Surrogate-model predictions

{"formula": "GaAs", "sg": "F-43m", "case": "silicon hopping via vacancies, zinc-blende, on As's site, paired with a vacancy of As, charge +2", "xc": "ML-r2SCAN", "migration barrier [eV]": 2.22}
{"formula": "SiC", "sg": "P63mc", "case": "-2 state of O_C with a neighbouring V_C, 4H", "xc": "ML-HSE06", "migration barrier [eV]": 3.8}
{"formula": "rutile SnO2", "case": "Fe on Sn's site next to Sc on Sn's site", "xc": "ML-estimated HSE06", "remark": "shallow levels aren't counted", "+2/+1 charge-state transition energy above the VBM [eV]": 0.05}
{"formula": "monoclinic ZrO2", "sg": "P21/c", "case": "nearest-neighbour pair of Fe occupying one Zr site and the Zr vacancy", "xc": "ML-estimated HSE06", "remark": "shallow levels aren't counted", "(-5/-6) level measured from the valence band maximum [eV]": 4.12}